Estimates for ideal, clean interfaces

orthorhombic CaTi2O4(021)/cubic GaAs(110) by ML-r²SCAN+rVV10 (remark: this method failed a lab check: work of separation) → work of separation 1.89 J/m2